# Surrogate-model predictions for known or invented materials

Crystal; Functional; Remark; ΔEf [eV atom⁻¹]
amorphous Pd81Y19 oxynitride with 24% N; ML-r2SCAN; a learned potential made the glass; -1.57
melt-quenched amorphous Si0.57Al0.43O1.298N0.325; ML-r2SCAN; a learned potential made the glass; -2.56
melt-quenched amorphous Ge0.97Ti0.03O1.31N0.46; ML-r2SCAN; a learned potential made the glass; -1.66
melt-quenched amorphous 29.9La2O3-39SiO2-31.2TiO2 (mol%); ML-r2SCAN; a learned potential made the glass; -3.38
melt-quenched amorphous Ge22As24Se45Te9; ML-r2SCAN+D3; a learned potential made the glass; -0.06
melt-quenched amorphous 49.7SiO2-24.2La2O3-26.1TiO2 (mol%); ML-r2SCAN; a learned potential made the glass; -3.32
amorphous As49Ge24Te20Se7; ML-r2SCAN+D3; a learned potential made the glass; 0.07
melt-quenched amorphous 47.8Y2O3-29.2Al2O3-23SiO2 (mol%); ML-r2SCAN; a learned potential made the glass; -3.46
amorphous Si86Al14 oxynitride with 39% N; ML-r2SCAN; a learned potential made the glass; -2.11
melt-quenched amorphous As29Se71; ML-r2SCAN+D3; a learned potential made the glass; 0.01
melt-quenched amorphous Si0.56Al0.24Y0.2O0.985N0.53; ML-r2SCAN; a learned potential made the glass; -2.43
melt-quenched amorphous 71.3SiO2-17Ta2O5-11.7SrO (mol%); ML-r2SCAN; a learned potential made the glass; -2.98
melt-quenched amorphous Si0.64Al0.36O1.192N0.419; ML-r2SCAN; a learned potential made the glass; -2.42
amorphous As12Ga10Ge4Si68Te6; ML-r2SCAN+D3; a learned potential made the glass; -0.31
melt-quenched amorphous Sb21Ge6Se73; ML-r2SCAN+D3; a learned potential made the glass; -0.09
melt-quenched amorphous 61.8SiO2-25.8SrO-12.4Ta2O5 (mol%); ML-r2SCAN; a learned potential made the glass; -3.04
amorphous Ta12Se70Te18; ML-r2SCAN+D3; a learned potential made the glass; -0.16
melt-quenched amorphous Si–Sr–Y–O–N (28 at.% Si, 7.1 at.% Sr, 4.3 at.% Y, 42.4 at.% O and 18.2 at.% N); ML-r2SCAN; a learned potential made the glass; -2.49
melt-quenched amorphous 35.1Al2O3-33.8GeO2-31.1SrO (mol%); ML-r2SCAN; a learned potential made the glass; -2.91
melt-quenched amorphous 46.6Al2O3-47.3SiO2-6.1Y2O3 (mol%); ML-r2SCAN; a learned potential made the glass; -3.11
melt-quenched amorphous Si0.45Y0.37La0.18O1.212N0.342; ML-r2SCAN; a learned potential made the glass; -2.98
melt-quenched amorphous 69.5MgO-19.8Al2O3-10.8SiO2 (mol%); ML-r2SCAN; a learned potential made the glass; -2.94
melt-quenched amorphous Si0.63Sr0.37O1.465N0.11; ML-r2SCAN; a learned potential made the glass; -2.94
melt-quenched amorphous Ge21Te12Se67; ML-r2SCAN+D3; a learned potential made the glass; -0.09